Q: What does ML-r²SCAN+rVV10 with HSE06 band edges give for the N(Te) defect in CsLiSiTe₃ [No. 20] (remark: further charges may be stable)?
A: The transition level ε(0/-) measured from the VBM is 0.49 eV.

Q: What does ML-DFT-HSE06 give for the P(S) defect in Mg₃Se₂S [No. 9] (remark: further charges may be stable)?
A: The transition level ε(0/-) measured from the VBM is 1.58 eV.

Q: What does ML-r²SCAN with HSE06 band edges give for the N(O) defect in In₃ScO₆ [No. 36] (remark: further charges may be stable)?
A: The transition level ε(0/-) measured from the VBM is 1.59 eV.

Q: What does ML-DD-RSH-CAM give for the V(Mg) defect in MgBSeS [No. 9] (remark: further charges may be stable)?
A: The transition level ε(0/-) measured from the VBM is 0.89 eV.

Q: What does ML-DFT-HSE06 give for the Al(Sn) defect in MgBeSn₂As₄ [No. 82] (remark: further charges may be stable)?
A: The transition level ε(0/-) measured from the VBM is 0.02 eV.

Q: What does ML-PBE0 give for the F(O) defect in silica [No. 154] (remark: further charges may be stable)?
A: The transition level ε(0/-) measured from the VBM is 6.31 eV.

Task: estimate the ML-DFT-HSE06 result for the Ru(Mo) defect in yttrium molybdate [No. 32] (remark: further charges may be stable).
Answer: transition level ε(0/-) measured from the VBM 2.48 eV

Task: estimate the ML-DD-RSH-CAM result for P vacancy in Li3Be3As2P [P4/nmm] (remark: further charges may be stable).
Answer: transition level ε(0/-) measured from the VBM 1.70 eV

Q: What does ML-DD-RSH-CAM give for the V(O) defect in yttrium oxyiodide [No. 59] (remark: further charges may be stable)?
A: The transition level ε(0/-) measured from the VBM is 5.01 eV.

Q: What does ML-r²SCAN with HSE06 band edges give for the Ge(Mo) defect in molybdenum dinitride [No. 227] (remark: further charges may be stable)?
A: The transition level ε(0/-) measured from the VBM is 0.63 eV.

Q: What does ML-r²SCAN with HSE06 band edges give for the O(As) defect in CuGa₃As₂Se₂ [No. 115] (remark: further charges may be stable)?
A: The transition level ε(0/-) measured from the VBM is 0.73 eV.

Task: estimate the ML-DD-RSH-CAM result for the V(F) defect in BaAgSeF [No. 129] (remark: further charges may be stable).
Answer: transition level ε(0/-) measured from the VBM 3.28 eV

Task: estimate the ML-r²SCAN with HSE06 band edges result for the Al(Hf) defect in HfTaN₃ [No. 161] (remark: further charges may be stable).
Answer: transition level ε(0/-) measured from the VBM 0.21 eV

Q: What does ML-r²SCAN with HSE06 band edges give for the Al(Sn) defect in Be₂SnZrAs₄ [No. 82] (remark: further charges may be stable)?
A: The transition level ε(0/-) measured from the VBM is 0.02 eV.

Q: What does ML-DD-RSH-CAM give for the N(O) defect in gittinsite (CaZrSi₂O₇) (remark: further charges may be stable)?
A: The transition level ε(0/-) measured from the VBM is 3.99 eV.

Q: What does ML-r²SCAN with HSE06 band edges give for Ba vacancy in BaAgP [P-62m] (remark: further charges may be stable)?
A: The transition level ε(0/-) measured from the VBM is 0.00 eV.

Q: What does ML-r²SCAN+rVV10 with HSE06 band edges give for the Sn(Pb) defect in Pb₄SnS₅ [No. 166] (remark: further charges may be stable)?
A: The transition level ε(0/-) measured from the VBM is 0.59 eV.

Q: What does ML-r²SCAN+rVV10 with HSE06 band edges give for Li on Cd's site in CdBeTe2 [I-42d] (remark: further charges may be stable)?
A: The transition level ε(0/-) measured from the VBM is 0.09 eV.

Q: What does ML-r²SCAN+rVV10 with HSE06 band edges give for the V(Se) defect in GeSeTe [No. 14] (remark: further charges may be stable)?
A: The transition level ε(0/-) measured from the VBM is 1.12 eV.

Q: What does ML-DFT-HSE06 give for the N(S) defect in LiAlSnS₄ [No. 82] (remark: further charges may be stable)?
A: The transition level ε(0/-) measured from the VBM is 1.58 eV.

Task: estimate the ML-DFT-HSE06 result for the V(O) defect in MnC₄O₄ [No. 38] (remark: further charges may be stable).
Answer: transition level ε(0/-) measured from the VBM 2.47 eV

Q: What does ML-DFT-HSE06 give for the Te(As) defect in zircon-type holmium arsenate (remark: further charges may be stable; 4f levels left out)?
A: The transition level ε(0/-) measured from the VBM is 4.41 eV.

Q: What does ML-r²SCAN with HSE06 band edges give for Sb on Te's site in BaAgInTe2 [R3m] (remark: further charges may be stable)?
A: The transition level ε(0/-) measured from the VBM is 0.05 eV.

Task: estimate the ML-DFT-HSE06 result for the Al(C) defect in Sc₄C₃ [No. 220] (remark: further charges may be stable).
Answer: transition level ε(0/-) measured from the VBM 0.16 eV